Surrogate-model predictions

Crystal, Symmetry, Case, Functional, Remark, Result
BN, F-43m, Be substituting for B with the F-on-N substitution as its nearest neighbour, ML-estimated HSE06, shallow levels aren't counted, energy of the 0/-1 transition above the valence band top 4.56 eV
monoclinic HfO2, -, F at an O site paired with a Na interstitial, surrogate HSE06, shallow levels aren't counted, transition level above valence band (+2/0) 5.08 eV
α-Al2O3, -, F interstitial and the Ti_Al substitutional defect side by side, ML-predicted HSE06, shallow levels aren't counted, -1/-2 thermodynamic level (from VBM) 6.65 eV
low quartz (SiO2), -, nearest-neighbor pair of a lithium interstitial and a carbon atom occupying a silicon site, ML-predicted HSE06, shallow levels aren't counted, location of ε(+1/0) above the valence band edge 5.77 eV
zinc-blende SiC, -, Ge_Si-Y_Si complex, surrogate HSE06, shallow levels aren't counted, location of ε(+1/0) above the valence band edge 0.15 eV
monoclinic ZrO2, -, nearest-neighbour pair of one Sn atom in place of a host Zr atom and one Cu atom in place of a host Zr atom, surrogate HSE06, shallow levels aren't counted, +2/+1 thermodynamic level (from VBM) 0.28 eV
diamond cubic Si, Fd-3m, substitutional Sb on the Si sublattice next to a Cr interstitial, surrogate HSE06, shallow levels aren't counted, transition level above valence band (+2/+1) 0.7 eV